These calculated values have been blurred a little, so none is exact

formula; space group; system; theory; remark; result
monoclinic HfO2; P21/c; S on O's site next to a vacancy of Hf; approximate DFT-HSE06; "S_O–v_Hf can rearrange into a lower defect; the host may rearrange around v_Hf(-2)"; binding energy (positive if they attract) (S_O(0) + v_Hf(-2) → S_O–v_Hf(-2)) 4.76 eV
4H-carborundum; -; Cl-vacancy pair (Cl_C–V_C); approximate DFT-HSE06; -; binding energy (positive if they attract) (Cl_C(+3) + v_C(0) → Cl_C–v_C(+3)) 1.14 eV
quartz (silicon(IV) oxide); No. 154; C-Hf pair (C_Si–Hf_Si); approximate DFT-HSE06; C_Si–Hf_Si can rearrange into a lower defect; binding energy (positive if they attract) (Fermi level at mid-gap) 0.7 eV
beta-Ga2O3; C2/m; Be on Ga's site next to Zn on Ga's site; approximate DFT-HSE06; the host may rearrange around Be_Ga–Zn_Ga(+2); binding energy (positive if they attract) (Be_Ga(+1) + Zn_Ga(+1) → Be_Ga–Zn_Ga(+2)) 0.31 eV
C; Fd-3m; N on C's site next to a vacancy of C; approximate DFT-HSE06; -; binding energy (positive if they attract) (between neutral defects) 4.41 eV
gallium mononitride (GaN); -; Be-Cd pair (Be_Ga–Cd_Ga); approximate DFT-HSE06; -; binding energy (positive if they attract) (between neutral defects) 0.13 eV